Machine-learning estimates, not calculations

## TaN(10$\bar{1}$1) [P$\bar{6}$m2] with a FePt(101) [P4/mmm] overlayer
ML-predicted r2SCAN+rVV10 results
W$_{sep}$: 4.2 J/m²

## CdS(10$\bar{1}$0) [P6$_{3}$mc] with a MnGa(001) [P4/mmm] overlayer
ML-predicted r2SCAN+rVV10 results
remark: this method failed a lab check: work of separation
W$_{sep}$: 1.5 J/m²

## P42/mnm MoO2(101) on Pm-3m Sc3InN(110)
ML-predicted r2SCAN+rVV10 results
W$_{sep}$: 3.3 J/m²

## Bi$_{2}$O$_{2}$Se(112) [I4/mmm] with a MoO$_{2}$(101) [P4$_{2}$/mnm] overlayer
ML-predicted r2SCAN+rVV10 results
remark: this method failed a lab check: work of separation
W$_{sep}$: 0.8 J/m²

## MoP(0001) [P$\bar{6}$m2] with a BaMoO$_{3}$(110) [Pm$\bar{3}$m] overlayer
ML-predicted r2SCAN+rVV10 results
W$_{sep}$: 2.5 J/m²

## ZnIn$_{2}$Se$_{4}$(100) [I$\bar{4}$] with a Li$_{2}$PdO$_{2}$(001) [Immm] overlayer
ML-predicted r2SCAN+rVV10 results
W$_{sep}$: 0.3 J/m²

## CdSnP$_{2}$(110) [I$\bar{4}$2d] with a Mo$_{3}$Si(110) [Pm$\bar{3}$n] overlayer
ML-predicted r2SCAN+rVV10 results
remark: this method failed a lab check: work of separation
W$_{sep}$: 3.3 J/m²

## Fm-3m ErSb(100) on Fm-3m GeTe(110)
ML-predicted r2SCAN+rVV10 results
remark: this method failed a lab check: work of separation
W$_{sep}$: 0.6 J/m²

## TbZn(110) [Pm$\bar{3}$m] with a Lu(0001) [P6$_{3}$/mmc] overlayer
ML-predicted r2SCAN+rVV10 results
W$_{sep}$: 2.4 J/m²

## TbAs(100) [Fm$\bar{3}$m] with a Zr$_{5}$Al$_{3}$C(10$\bar{1}$0) [P6$_{3}$/mcm] overlayer
ML-predicted r2SCAN+rVV10 results
W$_{sep}$: 1.8 J/m²

## PaAs(100) [Fm$\bar{3}$m] with a PdCoO$_{2}$(01$\bar{1}$5) [R$\bar{3}$m] overlayer
ML-predicted r2SCAN+rVV10 results
W$_{sep}$: 3.4 J/m²

## SrGd$_{2}$O$_{4}$(001) [Pnma] with a Ca$_{4}$Sb$_{2}$O(001) [I4/mmm] overlayer
ML-predicted r2SCAN+rVV10 results
W$_{sep}$: 0.7 J/m²

## Zr$_{3}$GeO$_{8}$(001) [I$\bar{4}$2m] with a VNi$_{3}$(001) [I4/mmm] overlayer
ML-predicted r2SCAN+rVV10 results
remark: this method failed a lab check: work of separation
W$_{sep}$: 3.2 J/m²

## CaMoO$_{4}$(112) [I4$_{1}$/a] with a Cu$_{3}$Al(001) [Pmmn] overlayer
ML-predicted r2SCAN+rVV10 results
remark: this method failed a lab check: work of separation
W$_{sep}$: 0.8 J/m²

## LaSb(100) [Fm$\bar{3}$m] with a Ta$_{2}$N(10$\bar{1}$0) [P$\bar{3}$1m] overlayer
ML-predicted r2SCAN+rVV10 results
W$_{sep}$: 2 J/m²

## BaMgF$_{4}$(010) [Cmc2$_{1}$] with a Bi$_{2}$OS$_{2}$(001) [P4/nmm] overlayer
ML-predicted r2SCAN+rVV10 results
W$_{sep}$: 0.5 J/m²

## Tb$_{2}$O$_{2}$Te(103) [I4/mmm] with a CuAu$_{3}$(110) [Pm$\bar{3}$m] overlayer
ML-predicted r2SCAN+rVV10 results
remark: this method failed a lab check: work of separation
W$_{sep}$: 1.4 J/m²

## Immm Nb3B4(001) on P42/mnm FeF2(001)
ML-predicted r2SCAN+rVV10 results
remark: this method failed a lab check: work of separation
W$_{sep}$: 2.5 J/m²

## PtIn$_{2}$(110) [Fm$\bar{3}$m] with a Ti$_{2}$GaN(0001) [P6$_{3}$/mmc] overlayer
ML-predicted r2SCAN+rVV10 results
W$_{sep}$: 3.5 J/m²

## PrMg(100) [Pm$\bar{3}$m] with a ThIr$_{5}$(0001) [P6/mmm] overlayer
ML-predicted r2SCAN+rVV10 results
W$_{sep}$: 4.7 J/m²

## Ga$_{2}$Te$_{5}$(101) [I4/m] with a Pd$_{3}$Sn(100) [Pm$\bar{3}$m] overlayer
ML-predicted r2SCAN+rVV10 results
remark: this method failed a lab check: work of separation
W$_{sep}$: 2.1 J/m²

## Ho$_{2}$O$_{2}$Se(0001) [P$\bar{3}$m1] with a C(111) [Fd$\bar{3}$m] overlayer
ML-predicted r2SCAN+rVV10 results
W$_{sep}$: 1.6 J/m²

## LaGa$_{2}$(10$\bar{1}$2) [P6/mmm] with a WC(10$\bar{1}$0) [P$\bar{6}$m2] overlayer
ML-predicted r2SCAN+rVV10 results
W$_{sep}$: 2.8 J/m²

## HfO$_{2}$(001) [P4$_{2}$/nmc] with a Mg$_{2}$SiO$_{4}$(100) [Pnma] overlayer
ML-predicted r2SCAN+rVV10 results
W$_{sep}$: 1.2 J/m²